Estimates for ideal, clean interfaces

We ran ML-predicted r2SCAN+rVV10 on Pm-3m VIr3(110) on C2/m CoGe(001) and found that its work of interfacial separation is 4.63 J/m².
We ran ML-predicted r2SCAN+rVV10 on α-SrTa2O6(100) covered by hexagonal Hf5Si3(10-10) (remark: this method failed a lab check: work of separation) and found that its work of interfacial separation is 2.15 J/m².
When P42/mnm CoGa3(001) on F-43m InP(100) is calculated with ML-predicted r2SCAN+rVV10 (remark: this method failed a lab check: work of separation), the work of interfacial separation is 2.64 J/m².
We ran ML-predicted r2SCAN+rVV10 on orthorhombic Ge2ON2(010) covered by cubic LaZn(110) (remark: this method failed a lab check: work of separation) and found that its work of interfacial separation is 3.5 J/m².
When Fm-3m Au(110) on Imma BaAg2(121) is calculated with ML-predicted r2SCAN+rVV10, the work of interfacial separation is 2.08 J/m².
When P63/mmc Co(0001) on P63/mmc K3P(0001) is calculated with ML-predicted r2SCAN+rVV10 (remark: this method failed a lab check: work of separation), the work of interfacial separation is 0.7 J/m².
We ran ML-predicted r2SCAN+rVV10 on Pm-3m PrB6(111) on P63/mmc TaS2(0001) and found that its work of interfacial separation is 0.99 J/m².
We ran ML-predicted r2SCAN+rVV10 on hexagonal PdTe(10-10) covered by cubic ScAl3(111) and found that its work of interfacial separation is 1.69 J/m².